Compound; Symmetry; System; Functional; Remark; Result
junction between In0.25Ga0.75As0.6875Sb0.3125 and Al0.9375Ga0.0625As0.8125Sb0.1875 on GaAs(001); -; -; ML-HSE06 + spin-orbit coupling; this method failed a lab check; hole barrier from the first layer into the second 0.7 eV
YAg/diamond(111) stack; -; -; ML-r2SCAN with HSE06 band edges; this method failed a lab check; electron barrier 4.2 eV
C8H12CuN6O4; P-1; (1-12) surface; ML-r2SCAN+rVV10; -; ionization potential 5.9 eV
cubic Sc2W2O7; Fd-3m; Sc–W antisite pair, charge: 0; ML-DFT-r2SCAN; -; energy to exchange two nearby atoms 1.4 eV
orthorhombic Ti18Ni10Mo2IrRh5; Immm; -; ML-DFT-r2SCAN; -; plasma frequency 2.6 eV
monoclinic C18H18O; P21; -; ML-DFT-HSE06; -; predicted band gap 4.0 eV
junction between In0.25Al0.6875Ga0.0625P and Al0.9375Ga0.0625As0.3125P0.6875 on GaAs(001); -; -; ML-HSE06 + spin-orbit coupling; this method failed a lab check; hole barrier from the first layer into the second -0.1 eV
orthorhombic Hf7AlPd16Pt42; Pmc21; -; ML-DFT-r2SCAN; -; shear modulus 73 GPa
orthorhombic WAuPt2; Pmmm; -; ML-DFT-r2SCAN; -; plasma frequency 6.2 eV
monoclinic In3AsSe3; Cm; Ti at the Se position (Ti_Se), in the growth that favours it most; ML-r2SCAN+rVV10 with HSE06 band edges; further charges may be stable; formation energy with Fermi level in mid gap 2.1 eV
amorphous Te15Ga16Se54S15; -; -; an ML model of a learned potential; -; density 4.4 g/cm³
orthorhombic Y2(TeO3)3; Pnma; -; ML-DFT-r2SCAN; -; hole mass 2.4 m_e
ZnSe0.8125Te0.1875/In0.125Ga0.875P on AlAs0.4375P0.5625(001); -; -; ML-HSE06 + spin-orbit coupling; this method failed a lab check; hole barrier from the first layer into the second 0.0 eV
Se56Ge19S15As10 glass; -; -; ML-r2SCAN+rVV10; a learned potential made the glass; Young's modulus 13 GPa
Cu2ZnSiS4; I-42m; P on Si's site; ML-DFT-HSE06; further charges may be stable; transition level above valence band (0/-1) 1.8 eV
triclinic K2ScCrTe2S2; P1; -; ML-DFT-HSE06; -; predicted band gap 1.2 eV